Machine-learning estimates, not calculations

compound  space group  case  functional  result
3C-SiC  -  (Na(C) + Re(Si)) complex  ML-estimated hybrid DFT (HSE06)  binding energy (positive if they attract) (Na_C(-1) + Re_Si(0) → Na_C–Re_Si(-1)) 2.14 eV
HfZrO4  Pc  Te on O's site next to interstitial K, an ordered alloy  ML-estimated hybrid DFT (HSE06)  binding energy (positive if they attract) (Te_O(-2) + K_i(+1) → Te_O–K_i(-1)) 0.79 eV
zinc blende CdTe  F-43m  (Sn(Cd) + Te(i)) complex  estimated hybrid DFT (HSE06)  binding energy (positive if they attract) (between neutral defects) 0.54 eV
zinc blende ZnTe  -  (C(Zn) + S(Te)) complex  ML-hybrid DFT (HSE06)  binding energy (positive if they attract) (between neutral defects) 0.47 eV
argutite (GeO2)  -  (Li(Ge) + N(O)) complex  ML-estimated hybrid DFT (HSE06)  binding energy (positive if they attract) (Li_Ge(0) + N_O(+2) → Li_Ge–N_O(+2)) 5.03 eV
monoclinic ZrO2  P21/c  (Cd(Zr) + P(Zr)) complex  ML-hybrid DFT (HSE06)  binding energy (positive if they attract) (Fermi level at the conduction band's bottom) -0.44 eV
β-Si3N4  P63/m  Zn on Si's site next to Zr on Si's site  ML-hybrid DFT (HSE06)  binding energy (positive if they attract) (between neutral defects) 0.41 eV
monoclinic HfO2  P21/c  (As(O) + Br(O)) complex  estimated hybrid DFT (HSE06)  binding energy (positive if they attract) (Fermi level at the host's own trapped hole's level) -2.08 eV